Estimated by a model fitted to DFT

When Pm-3m YPd3(111) on R-3 CaPtF6(01-12) is calculated with surrogate r2SCAN+rVV10 (remark: this method failed a lab check: work of separation), the work of separation is 1.31 J/m².
When a film of NiAl(110) on CaTi2O4(021) is calculated with surrogate r2SCAN+rVV10, the work of separation is 2.58 J/m².